{"formula": "CuAu(101) on PdSi(011) (MnP structure)", "xc": "ML-r²SCAN+rVV10", "remark": "this method failed a lab check", "W_sep [J/m^2]": 2.48}
{"formula": "Ir (111) bonded to Ta₂Si (112) (CuAl2 type)", "xc": "ML-r²SCAN+rVV10", "remark": "this method failed a lab check", "W_sep [J/m^2]": 5.31}
{"formula": "Fe(110) on TiSi(210) (FeB structure)", "xc": "ML-r²SCAN+rVV10", "remark": "this method failed a lab check", "W_sep [J/m^2]": 3.79}
{"formula": "Os(0001) on Li2CO3(001) (zabuyelite structure)", "xc": "ML-r²SCAN+rVV10", "remark": "this method failed a lab check", "W_sep [J/m^2]": 0.46}
{"formula": "Nb(110) on LiYF4(112) (scheelite structure)", "xc": "ML-r²SCAN+rVV10", "remark": "this method failed a lab check", "W_sep [J/m^2]": 0.74}
{"formula": "Ti (0001) bonded to TiC (110) (rock salt type)", "xc": "ML-r²SCAN+rVV10", "remark": "this method failed a lab check", "W_sep [J/m^2]": 5.88}
{"formula": "Rh (001) bonded to IrO₂ (110) (rutile type)", "xc": "ML-r²SCAN+rVV10", "remark": "this method failed a lab check", "W_sep [J/m^2]": 2.88}
{"formula": "In (101) bonded to LiYF₄ (112) (scheelite type)", "xc": "ML-r²SCAN+rVV10", "remark": "this method failed a lab check", "W_sep [J/m^2]": 0.28}